Values estimated by a neural network for possibly hypothetical materials.

Task: estimate the ML-DFT-r2SCAN result for Zn<sub>2</sub>(CsPO<sub>3</sub>)<sub>2</sub>·5H<sub>2</sub>O (P-1, no. 2).
Answer: modulus of rigidity 9.7 GPa

Task: estimate the ML-r2SCAN+U result for Mn<sub>5</sub>TiP<sub>6</sub>O<sub>24</sub> (P1, no. 1).
Answer: modulus of rigidity 44.8 GPa

Task: estimate the ML-DFT-r2SCAN result for Ag<sub>6</sub>SrLa<sub>5</sub> (P6<sub>3</sub>/mmc, no. 194).
Answer: modulus of rigidity 14.4 GPa

Task: estimate the ML-DFT-r2SCAN result for Hf<sub>7</sub>RhO<sub>16</sub> (P1, no. 1).
Answer: modulus of rigidity 99 GPa